Estimates for ideal, clean interfaces

With ML-predicted r²SCAN+rVV10, we obtain for R-3 YI3(0001) on P2_1/m PbTi3O7(001) a work of separation W_sep of 0.27 J m⁻².